Within ML-r²SCAN, one aluminum and one manganese atom with their lattice sites swapped in Al3 Mn4 Te2 [#123] (charge: 0) is found to have an energy to exchange two nearby atoms of 0.8 eV.
Within ML-r²SCAN, one boron and one nickel atom with their lattice sites swapped in B2 N1 Ni2 Y1 [#139] (charge: 0) is found to have an energy to exchange two nearby atoms of 2.5 eV.
Within ML-r²SCAN, one nickel and one aluminum atom with their lattice sites swapped in Al2 Ni4 Y1 Zn1 [#166] (charge: 0) is found to have an energy to exchange two nearby atoms of 1.1 eV.
Si and Te on each other's sites in Bi8SiTe3Se3 [P21] (charge: 0) was studied in ML-r2SCAN+rVV10, where its energy to exchange two nearby atoms equals 0.9 eV.
Within ML-r²SCAN, one thallium and one zinc atom with their lattice sites swapped in Li1 Se2 Tl1 Zn1 [#156] (charge: 0) is found to have an energy to exchange two nearby atoms of 1.3 eV.
One zinc and one yttrium atom with their lattice sites swapped in Y1 Zn2 [#74] (charge: 0) was studied in ML-r²SCAN, where its energy to exchange two nearby atoms equals 2.6 eV.
Within ML-r²SCAN, one indium and one titanium atom with their lattice sites swapped in In2 Ti1 [#141] (charge: 0) is found to have an energy to exchange two nearby atoms of 1.5 eV.
Within ML-r2SCAN+rVV10, one bismuth and one phosphorus atom with their lattice sites swapped in Bi1 P1 Se3 [#62] (charge: 0) is found to have an energy to exchange two nearby atoms of 0.2 eV.